Learned estimates of DFT results for known or invented materials:

ML-r2SCAN with HSE06 band edges run on Ag3Sn/silicon(100) Schottky contact, with interfacial Cl (remark: this method failed a lab check) finished: Φ_Bn = 0.60 eV
ML-r2SCAN, quasi-harmonic to first order run on SrCa5Zn4 (space group P4/mmm) finished: average linear CTE at 300 K (r2SCAN) = 20.3 ppm/°C
ML-r2SCAN run on a-B0.46P0.39La0.08Ta0.07O1.96 (remark: a learned potential made the glass) finished: zero-frequency dielectric constant = 6.05
ML-r2SCAN run on amorphous silicon yttrium scandium oxynitride (Y/(Si+Y+Sc) = 0.25, Sc/(Si+Y+Sc) = 0.07, N/(N+O) = 0.05) (remark: a learned potential made the glass) finished: formation energy per atom = -3.06 eV atom⁻¹
ML-r2SCAN+rVV10, quasi-harmonic to first order run on monoclinic Te8Pd3Ru3S4 (space group C2/m, no. 12) finished: average linear CTE at 300 K (r2SCAN) = 8.7 ppm/°C
ML-r2SCAN run on monoclinic Na2Ni23O24 (space group P2/m, no. 10) finished: bulk elastic modulus = 200 GPa
ML-HSE06 run on a-Al0.41La0.32Si0.27O1.64 (remark: a learned potential made the glass) finished: predicted band gap (tail states included) = 5.53 eV
ML-r2SCAN run on triclinic CaCoSi23SnSb (space group P1, no. 1) finished: static k value = 19.2
ML-r2SCAN+rVV10 run on (013)-oriented triclinic C28H34CoN4O12 surface (space group P-1, no. 2) finished: specific surface energy = 0.23 J/m2
ML-r2SCAN+rVV10 run on orthorhombic CsNdSnS4 (space group P212121, no. 19), neutral vacancy on the sulfur sublattice (V_S), S-rich finished: E_f = 1.64 eV
ML-r2SCAN run on orthorhombic AgAsO4 (space group Pnma, no. 62) finished: effective mass of electrons = 2.22 mₑ
ML-r2SCAN run on titanium hydride/aluminum nitride (000-1) Schottky contact finished: specific interfacial energy = 1.48 J/m2
ML-r2SCAN run on trigonal Ti2P2S (space group P-3m1, no. 164), neutral vacancy on the phosphorus sublattice (V_P), P-rich finished: E_f = 1.17 eV
ML-r2SCAN+U run on triclinic Mg2(AsO4)3 (space group P-1, no. 2) finished: effective mass of electrons = 23.2 mₑ
ML-r2SCAN with HSE06's shift run on a-Ti0.54Zr0.24Mg0.22O1.78 (remark: a learned potential made the glass; this method failed a lab check) finished: predicted optical band gap (Tauc) = 4.25 eV
ML-r2SCAN+rVV10 run on copper diselenide (010)/aluminum antimonide (100) stack (remark: this method failed a lab check) finished: work of separation = 1.20 J/m2
ML-HSE06 on a learned potential's paths run on Mg3Zn3N4 (space group Imm2), Zn migration by the vacancy mechanism, charge: 2, path: the easiest finished: E_mig = 0.99 eV
ML-r2SCAN run on trigonal Mg2SnAs4Pd6S20 (space group P-3m1, no. 164), neutral vacancy on the arsenic sublattice (V_As), As-rich finished: E_f = 2.19 eV
ML-RPBE run on (10-11)-oriented trigonal ZrWB4 surface (space group P3212, no. 153) finished: ΔE_CO* (RPBE) = -1.56 eV
ML-r2SCAN+rVV10 run on Sr2SF2 (space group P-3m1) finished: shear modulus G = 35.6 GPa
ML-HSE06+SOC run on junction between ZnSTe (68.75% Te) and Al0.5625Ga0.4375As0.4375Sb0.5625 on InP(001) (remark: this method failed a lab check) finished: VBO (ZnS0.3125Te0.6875 − Al0.5625Ga0.4375As0.4375Sb0.5625) = -0.51 eV
ML-r2SCAN+rVV10 with HSE06 band edges run on P21/m ZrS3(001) on F-43m BAs(110), fit 3 finished: VBO (ZrS3 − BAs) = -1.15 eV
ML-r2SCAN run on La13Fe7GeC2 (space group Im-3) finished: shear modulus G = 19.0 GPa
ML-r2SCAN with HSE06 band edges run on tetragonal CuCd2BS4 (space group I-4, no. 82), silicon incorporated on the boron sublattice (Si_B) (remark: further charges may be stable) finished: E(0/−1) - E_VBM = 2.37 eV
ML-HSE06+SOC run on junction between GaAsP (18.75% P) and Al0.9375Ga0.0625As0.3125P0.6875 on GaP0.6875Sb0.3125(001) (remark: this method failed a lab check) finished: CBO (Al0.9375Ga0.0625As0.3125P0.6875 − GaAs0.8125P0.1875) = -0.30 eV
ML-r2SCAN+rVV10 run on Ta3Ir3Ni2 (space group P-1) finished: predicted bandgap = 0.00 eV
ML-HSE06 run on tetragonal Tl2SiCl5F (space group I4mm, no. 107) finished: predicted bandgap = 4.31 eV
ML-r2SCAN+rVV10 with HSE06 band edges run on osmium(0001) on a BaO-terminated cubic perovskite-structured barium zirconate (001) substrate finished: Φ_Bn = 2.42 eV
ML-r2SCAN with HSE06 band edges run on palladium monosilicide/gallium nitride (000-1) Schottky contact (remark: this method failed a lab check) finished: Φ_Bn = 0.78 eV
ML-r2SCAN run on Y3Al2CoNi4Rh6 (space group I4mm), (101) surface finished: specific surface energy = 1.96 J/m2
ML-r2SCAN+rVV10 with HSE06 band edges run on P42/mnm RuO2(100) on Pm-3m BaSnO3(110) (remark: this method failed a lab check) finished: Φ_Bn = 0.07 eV
ML-r2SCAN run on Hf2Ga3/aluminum phosphide (001) Schottky contact finished: specific interfacial energy = 0.82 J/m2